Surrogate-model predictions

estimated r2SCAN+rVV10 predicts that TiS2(0001) deposited on UO3(110) has a W_sep of 0.22 J m-2.
estimated r2SCAN+rVV10 predicts that FeRh(111) deposited on PtGe(001) has a W_sep of 3.08 J m-2.
estimated r2SCAN+rVV10 gives MgAu(100) deposited on Nb2AlC(0001) a W_sep of 3.41 J m-2.
estimated r2SCAN+rVV10 gives RbHoO2(0001) deposited on Pd3P2S8(0001) a W_sep of 0.56 J m-2.
estimated r2SCAN+rVV10 gives P-6m2 WC(11-20) on Pnma Ca2SiO4(100) (remark: this method failed a lab check: work of separation) a W_sep of 1.8 J m-2.
estimated r2SCAN+rVV10 gives LaPd3(110) deposited on rhombohedral MoS2(0001) (remark: this method failed a lab check: work of separation) a W_sep of 1.31 J m-2.
estimated r2SCAN+rVV10 gives Ir3Ge7(100) deposited on NdMg2(100) a W_sep of 2.75 J m-2.
estimated r2SCAN+rVV10 gives ZnPdF6(0001) deposited on Se(10-10) a W_sep of 0.52 J m-2.
estimated r2SCAN+rVV10 predicts that ScGe2(010) deposited on Zr5Si3(10-10) has a W_sep of 3.88 J m-2.
estimated r2SCAN+rVV10 gives ErMg(111) deposited on Ho(0001) a W_sep of 2.41 J m-2.
estimated r2SCAN+rVV10 predicts that TiB2(10-11) deposited on BaCu2O2(101) (remark: this method failed a lab check: work of separation) has a W_sep of 1.29 J m-2.
estimated r2SCAN+rVV10 gives NiAl(110) deposited on CuAl2(110) a W_sep of 2.77 J m-2.